Surrogate-model predictions

Within surrogate r2SCAN+rVV10, tetragonal MnIr(112)/orthorhombic Sb2S3(101) (remark: this method failed a lab check: work of separation) is found to have a work of separation per unit area of 2.22 J m⁻².
Fm-3m AcH2(111) on P4/nmm HfSiS(001) was studied in surrogate r2SCAN+rVV10, where its work of separation per unit area equals 1.14 J m⁻².